ML estimates (not first-principles results).

According to ML-r2SCAN, the 3C-SiC(001)–Eu interface has an interface energy of 0.99 J/m².